# ML estimates (not calculations)

NiSO4 in I-4 by ML-r²SCAN+U -> estimated electronic band gap 3.90 eV
Cd0.625Zn0.375Se/Mg0.3125Zn0.6875Se heterostructure, (001) orientation, at the in-plane lattice constant of ZnTe by ML-HSE06+SOC (remark: this method failed a lab check) -> CBO (Zn0.6875Mg0.3125Se relative to Zn0.375Cd0.625Se) 0.56 eV
NiCoSrP2 in I-4m2 by ML-DFT-PBEsol -> estimated electronic band gap 0.00 eV
crystalline VSr on amorphous Al2O3 with 2 O/nm² between them by ML-DFT-r2SCAN (remark: a learned potential made the glass; this method failed a lab check) -> effective metal work function 3.10 eV